Machine-learning estimates, not calculations

According to ML-predicted r2SCAN+rVV10, the CdSe (111)A [F-43m]/Sb$_2$Te$_3$ (0001) [R-3m] interface has a separation work of 0.3 J m-2.